C17H40N8O10 in C2, O migration by the vacancy mechanism, charge: -2, path: the easiest by ML-r2SCAN on a learned potential's paths → migration energy 1.1 eV
hexagonal intermetallic MgY2Cu6 in P6/mmm by ML-r2SCAN → plasma energy ħω_p 5.4 eV
a-SiPOxNy (Si:P = 90:10, O:N = 16:84) by ML-r2SCAN+rVV10 (remark: a learned potential made the glass) → density ρ 3.0 g cm⁻³
a-Zn0.83Ga0.17O1.085 by ML-r2SCAN+rVV10 (remark: a learned potential made the glass) → formation energy per atom (E_form) -1.6 eV/atom
monoclinic RbPt2Au3O6 (rubidium platinum gold oxide) in C2/m by ML-HSEsol → estimated E_gap 1.7 eV
(110) orthorhombic ZnCdSiO4 surface in Imma, from the bulk band edges by ML-r2SCAN → ionization energy 6.1 eV
Y5Si3/InP(110) interface by ML-r2SCAN with HSE06 band edges (remark: this method failed a lab check) → barrier height Φ_Bn 0.2 eV
1L GeS/Pb(110) interface by ML-r2SCAN+rVV10 with HSE06 band edges (remark: this method failed a lab check) → barrier height Φ_Bn 0.8 eV